Machine-learning estimates, not calculations

compound	functional	interface separation energy [J m-2]
Fm-3m GeTe(100) on Pnnm RuAs2(101)	estimated r2SCAN+rVV10	1.67